Estimated by a model fitted to DFT

ML-predicted HSE06 predicts that substitutional calcium on the indium sublattice next to substitutional nitrogen on the oxygen sublattice in cubic In2O3 (remark: shallow levels aren't counted) has a ε(+3/+2) referenced to the valence band edge of 1.23 eV.
surrogate HSE06 gives the nearest-neighbour configuration of a vacant O site and a single Na atom replacing Hf in monoclinic HfO2 [P21/c] (remark: shallow levels aren't counted) a position of the +2/+1 level above the VBM of 0.36 eV.